Estimated by a model fitted to DFT

hexagonal TiSe (10-10)/tetragonal TiAl3 (112) stack; ML-r²SCAN+rVV10; work of separation: 1.51 J/m²
cementite-type Cr3C (010)/orthorhombic Ni3B (010) stack; ML-r²SCAN+rVV10; work of separation: 7.16 J/m²
RuO2 (100) with a Cd (0001) overlayer; ML-r²SCAN+rVV10 (remark: this method has passed no lab check, and failed one on pairs that react); work of separation: 1.14 J/m²
ferroelectric orthorhombic ZrO2 (100)/tetragonal NiSi3P4 (100) stack; ML-r²SCAN+rVV10; work of separation: 1.13 J/m²
rhombohedral GeTe (11-20)/hexagonal BaAgP (10-12) stack; ML-r²SCAN+rVV10; work of separation: 1.12 J/m²
L12 CuAu3 (100)/CsCl-type NdHg (110) stack; ML-r²SCAN+rVV10; work of separation: 2.55 J/m²
tetragonal TiAl (101)/cubic CsPbF3 (100) stack; ML-r²SCAN+rVV10 (remark: this method failed a lab check: work of separation); work of separation: 1.13 J/m²
cubic Na2Se (110)/orthorhombic Sb2Se3 (100) stack; ML-r²SCAN+rVV10; work of separation: 0.28 J/m²